Properties predicted by machine learning for possibly hypothetical materials (not calculations):

Gd₂RuO₅ (Pnma, orthorhombic) by ML-r²SCAN => predicted energy band gap 0.6 eV
LiBH4·H2O (P21/c) by ML-TASK => predicted energy band gap 7.7 eV
Na₂Li₆BeHg₃O₈ (P1̄, triclinic) by ML-r²SCANh => predicted energy band gap 3.3 eV
Mg₆Ir₅O₁₆ (Cmce, orthorhombic) by ML-r²SCAN => predicted energy band gap 0.0 eV
Tl₂HfMo₃O₁₂ (R3̄m, rhombohedral) by ML-r²SCAN => predicted energy band gap 3.1 eV
La₉In₈AgBi₁₇O₃ (P6₃/mcm, hexagonal) by ML-r²SCAN => predicted energy band gap 0.0 eV
K₂TlAs (P2₁/m, monoclinic) by ML-r²SCAN+rVV10 => predicted energy band gap 0.6 eV
LaMgAl₃ (I4mm, tetragonal) by ML-r²SCAN => predicted energy band gap 0.0 eV